Q: What does ML-r2SCAN+U+rVV10 give for KTlBe2Br8 (space group C2/m, monoclinic)?
A: The predicted electronic band gap is 1.51 eV.

Q: What does an ML model of a learned potential give for amorphous Sc44La43Si13 oxide?
A: The mass density (ρ) is 4.89 g cm⁻³.

Task: estimate the ML-DD-RSH-CAM result for a La-for-Ba substitution in BaGa4O7 (space group Pmn2_1, orthorhombic) (remark: further charges may be stable).
Answer: (0/+1) CTL above the VBM 6.13 eV

Q: What does ML-DFT (r2SCAN) give for Ba3ScBiSb2 (space group C2/m)?
A: The κL (avg., isotopically pure, 300 K, r2SCAN-BTE) is 0.85 W/m·K.